Estimated by a model fitted to DFT

Task: estimate the estimated HSE06 result for the complex formed by an oxygen monovacancy and a lithium substitutional on germanium in tetragonal GeO2 (remark: shallow levels aren't counted).
Answer: transition level above valence band (0/-1) 1.08 eV

Task: estimate the ML-HSE06 result for the complex formed by a substitutional niobium dopant and a substitutional gallium dopant in Ge-I.
Answer: binding energy (positive if they attract) (between neutral defects) 1.24 eV

Q: What does ML-HSE06 give for the complex formed by a sulfur substitutional on phosphorus and an iron substitutional on indium in zinc-blende InP [No. 216] (remark: shallow levels aren't counted)?
A: The transition level above valence band (+1/0) is 0.22 eV.

Task: estimate the ML-predicted HSE06 result for the complex formed by a selenium substitutional on carbon and a germanium substitutional on carbon in 4H-SiC.
Answer: binding energy (positive if they attract) (Ge_C(0) + Se_C(+2) → Ge_C–Se_C(+2)) -0.08 eV

Q: What does ML-predicted HSE06 give for the complex formed by a zinc substitutional on silicon and a carbon substitutional on oxygen in α-quartz SiO2?
A: The binding energy (positive if they attract) (C_O(-1) + Zn_Si(-2) → C_O–Zn_Si(-3)) is -1.6 eV.

Task: estimate the ML-predicted HSE06 result for the complex formed by the beryllium interstitial and a lithium substitutional on gallium in β-Ga2O3.
Answer: binding energy (positive if they attract) (Li_Ga(0) + Be_i(+2) → Li_Ga–Be_i(+2)) 1.14 eV

Q: What does ML-HSE06 give for the complex formed by the iron interstitial and the fluorine interstitial in diamond cubic Si?
A: The binding energy (positive if they attract) (F_i(-1) + Fe_i(+1) → F_i–Fe_i(0)) is 1 eV.

Q: What does ML-predicted HSE06 give for Mo on Ga's site next to interstitial Cu in wurtzite GaN [P63mc]?
A: The binding energy (positive if they attract) (Mo_Ga(0) + Cu_i(+1) + e⁻ → Mo_Ga–Cu_i(0)) is 1.01 eV.

Task: estimate the ML-r²SCAN result for migration of the Ag(Rh)–V(Rh) pair in fcc Rh.
Answer: migration barrier 1.81 eV

Task: estimate the estimated HSE06 result for C migration by the interstitial mechanism in ZrO2 [P42/nmc] (tetragonal, charge +2).
Answer: migration barrier 1.41 eV

Q: What does ML-HSE06 give for the complex formed by a tin substitutional on silicon and a carbon substitutional on oxygen in sinoite (Si2N2O) (remark: shallow levels aren't counted)?
A: The transition level above valence band (+1/0) is 1.35 eV.

Q: What does ML-predicted r²SCAN give for migration of the iron interstitial in anatase TiO2 (2+ charge state)?
A: The migration barrier is 0.83 eV.